Estimates, from a fitted model

# ML-estimated thermal conductivity k [W/(m K)]; ML-estimated fusion temperature [K]; ML-estimated formation enthalpy [eV/atom]
YbYSe3: 1.27 1694 -2.0
K₂Ti₀.₇₅Zr₀.₂₅O₃: 1.61 1342 -2.7
Ti₀.₉₇Ni₀.₀₃H₂: 18.9 1309 -0.49
Ba6 Se16 Zr5: 0.71 1712 -1.9
Ca2.92V0.08K2Si3O12H0.28: 2.24 1541 -3.0
Ca4GdBi3O10 [Cm]: 1.20 1528 -2.5
VBiSO: 6.6 1404 -1.3
Nd₂Ge₂O₇ (neodymium digermanate): 2.21 1739 -2.9
CuCo₁.₂₈Sn₀.₇₂S₄: 2.27 1164 -0.52
Al2 Ba1 Sn2: 3.43 1165 -0.45
Pb3 V4: 3.11 1299 0.04
K2 O4 Si1 Zn1: 2.19 1461 -2.5
Sn₀.₉₇P₁.₀₃O₃: 3.56 792 -2.0
Eu1 O1 Sb1: 2.62 1584 -2.2
Ge0.4Sn0.6S: 0.93 927 -0.47
B1 Eu6 F3 H4: 1.61 1234 -1.7
Hf2 In2 O7: 2.09 2175 -2.9
As3 Cr3 Na2: 4.31 1257 -0.39
H30 N6 O24 P6 Se1: 0.97 483 -1.2
Cu1 Fe1 O5 Sm1 Sr1 [No. 99]: 4.10 1754 -2.5
Cr1 In1 S3: 2.02 1381 -0.8
RbLuO₁.₅C₀.₅: 2.27 1703 -2.3
Ce1 O1 S2 Sb1: 0.91 1413 -1.9
Ba6 F34 Sr11: 3.33 1573 -4.2